Neural-network predictions for materials that may not exist (not first-principles results).

- In2TlUBr6 (R3): ML-r²SCAN+U me* 2.13 m₀
- amorphous Ti71Bi13Si8Zr8 oxide: ML-r²SCAN+rVV10 (remark: a learned potential made the glass) E_form -3.10 eV atom⁻¹
- ZnxCd1−xSe (x = 0.3125)/InxAl1−xP (x = 0.1875) on a (001) Zn0.375Cd0.625Se substrate: ML-HSE06 with spin–orbit coupling (remark: this method failed a lab check) conduction band discontinuity ΔEc (positive if higher in the second layer) 0.39 eV
- FeNi3GaGe3 (Pm), (010) surface: ML-DFT-r2SCAN energy of hydrogen adsorption with the regularized-restored SCAN (r²SCAN) functional -0.45 eV
- BaB3C2N (C2): ML-DFT-r2SCAN me* 0.46 m₀
- InAs1−xPx (x = 0.125)/In0.3125Al0.6875As0.5P0.5 on a (001) In0.6875Al0.3125P substrate: ML-HSE06 with spin–orbit coupling (remark: this method failed a lab check) valence band discontinuity ΔEv (positive if higher in the first layer) 0.71 eV
- Ba (110) on a Ga2O3 (100) (β-gallia structure) substrate: ML-r²SCAN+rVV10 (remark: this method failed a lab check) interfacial cleavage energy 1.25 J/m^2
- anhydrous thallium alum (TlAl(SO4)2) (P-3): ML-r²SCAN+U estimated energy band gap 5.79 eV
- Y2RuAl3 (P6_3/mmc): ML-DFT-r2SCAN ΔHf -0.65 eV atom⁻¹
- Ba9IrAu7N8 (P4mm): ML-DFT-r2SCAN average linear thermal expansion coefficient at 300 K 13.5 ppm/K
- Y2CoN3 (C2/m), temperature: 300: ML-DFT-r2SCAN κL (avg., isotopically pure, 300 K, r2SCAN-BTE) 6.9 W/mK
- La3ScO6 (Cmc21): ML-r²SCAN and HSE06 ε(0) 18.0
- Fe2HfSe4(001) (C2/m): ML-DFT-r2SCAN IP 5.01 eV
- Ta4NiN4 (I4/m): ML-DFT-PBEsol ΔHf -1.07 eV atom⁻¹
- Ta2Sb5S12 (C2/m): ML-r²SCAN+rVV10 ΔHf -0.53 eV atom⁻¹
- Ca3As2S6 (P-1), (100) surface: ML-DFT-r2SCAN IP 5.35 eV
- P63/m Nb3Te4(10-10) on P-3c1 Mg4Ta2O9(0001): ML-r²SCAN+rVV10 with HSE06 band edges (remark: this method failed a lab check) Ec − EF at the interface 1.67 eV
- InAs1−xSbx (x = 0.125)/GaP1−xSbx (x = 0.5) on a (001) In0.2Ga0.8As substrate: ML-HSE06 with spin–orbit coupling (remark: this method failed a lab check) valence band discontinuity ΔEv (positive if higher in the first layer) 0.20 eV
- BaSr3Lu8Se16 (C2): ML-DFT-r2SCAN modulus of rigidity (G) 27.9 GPa
- thallium indium selenide (TlInSe2) (R-3m): ML-DFT-r2SCAN r2SCAN electronic dielectric constant 10.8
- amorphous HfSiO4 with a Mo3Zn overlayer: ML-DFT-r2SCAN (remark: a learned potential made the glass) unrelaxed work of separation 1.04 J/m^2
- CdGa4Sb4Te (P2_1): ML-r²SCAN and r²SCAN+rVV10 electronic dielectric constant 13.8
- Tl4AsTa3O14 (R-3m), neutral O vacancy defect, O-rich: ML-DFT-r2SCAN formation energy 0.28 eV
- Pbam PbZrO3 (100) covered by P6_3/mmc MnSb (10-10): ML-r²SCAN+rVV10 (remark: this method failed a lab check) work of separation (WoS) 0.64 J/m^2
- Zr2Bi2Zn15 (Pm-3m): ML-DFT-r2SCAN electrical resistivity at 300 K 33.3 uOhm cm
- Na2Ge3P3(111) (C2/m), from the bulk band edges: ML-DFT-r2SCAN IP 4.21 eV
- Mg4PdAl (F-43m): ML-DFT-r2SCAN ΔHf -0.30 eV atom⁻¹
- Pmc2_1 AlInN2 (010) [wurtzite (10-10)] on C2/c Ta2O5 (111): ML-r²SCAN+rVV10 with HSE06 band edges valence band discontinuity ΔEv (positive if higher in the film) 1.62 eV
- Y3In7Ga6O24 (I4_132): ML-DFT-r2SCAN modulus of rigidity (G) 64 GPa
- trititanium aluminide (Ti3Al) (P4/nmm), (001)-oriented surface: ML-DFT-r2SCAN E_surf 1.85 J/m^2
- Fm-3m MgSe (100) covered by Immm Ti3B4 (001): ML-r²SCAN+rVV10 (remark: this method failed a lab check) work of separation (WoS) 1.24 J/m^2
- CuNb4S8 (P63/mmc): ML-r²SCAN+rVV10 bulk modulus B 70 GPa